Estimated by a model fitted to DFT

compound & theory & remark & W_sep [J m⁻²] \\
\hline
α-Ta(110) covered by cubic Nb3Pt(110) & ML-r²SCAN+rVV10 & - & 4.69 \\
Ce(001) on VSi2(11−21) (C40 structure) & ML-r²SCAN+rVV10 & this method has passed no lab check, and failed one on pairs that react & 2.96 \\